{"compound": "In0.25Ga0.75As/In0.3125Ga0.6875As0.75Sb0.25 interface grown on In0.375Ga0.625As(001)", "method": "ML-HSE06 + SOC", "remark": "this method failed a lab check", "conduction band step from In0.25Ga0.75As to In0.3125Ga0.6875As0.75Sb0.25 [eV]": 0.06}
{"compound": "Al0.5625Ga0.4375As0.375Sb0.625/GaAs0.875Sb0.125 interface grown on GaAs(110)", "method": "ML-HSE06 + SOC", "remark": "this method failed a lab check", "conduction band step from Al0.5625Ga0.4375As0.375Sb0.625 to GaAs0.875Sb0.125 [eV]": 0.00}
{"compound": "GaAs0.5Sb0.5/Al0.4375Ga0.5625Sb interface grown on InAs(110)", "method": "ML-HSE06 + SOC", "remark": "this method failed a lab check", "conduction band step from GaAs0.5Sb0.5 to Al0.4375Ga0.5625Sb [eV]": 0.90}
{"compound": "In0.3125Ga0.6875As0.75Sb0.25/Hg0.4375Zn0.25Mg0.3125S0.3125Se0.6875 interface grown on In0.375Ga0.625As(110)", "method": "ML-HSE06 + SOC", "remark": "this method failed a lab check", "conduction band step from In0.3125Ga0.6875As0.75Sb0.25 to Hg0.4375Zn0.25Mg0.3125S0.3125Se0.6875 [eV]": -0.27}
{"compound": "Zn0.25Cd0.75Se/AlAs0.3125Sb0.6875 interface grown on In0.125Al0.875Sb(001)", "method": "ML-HSE06 + SOC", "remark": "this method failed a lab check", "conduction band step from Zn0.25Cd0.75Se to AlAs0.3125Sb0.6875 [eV]": 0.88}
{"compound": "gallium arsenide/AlAs0.5625Sb0.4375 interface grown on GaAs0.5625Sb0.4375(110)", "method": "ML-HSE06 + SOC", "remark": "this method failed a lab check", "conduction band step from GaAs to AlAs0.5625Sb0.4375 [eV]": 0.68}
{"compound": "In0.625Ga0.375As0.9375P0.0625/In0.9375Al0.0625As interface grown on ZnTe(001)", "method": "ML-HSE06 + SOC", "remark": "this method failed a lab check", "conduction band step from In0.625Ga0.375As0.9375P0.0625 to In0.9375Al0.0625As [eV]": 0.02}
{"compound": "GaAs0.25P0.75/aluminum phosphide interface grown on GaAs(001)", "method": "ML-HSE06 + SOC", "remark": "this method failed a lab check", "conduction band step from GaAs0.25P0.75 to AlP [eV]": -0.47}